Machine-learning estimates, not calculations

crystal; case; functional; pairing energy for (K_Al-Ta_Al)^{1-} formed from K_Al^{2-} + Ta_Al^{1+} (energy released on pairing) [eV]
alpha-alumina; K_Al–Ta_Al pair; ML-estimated hybrid DFT (HSE06); 1.18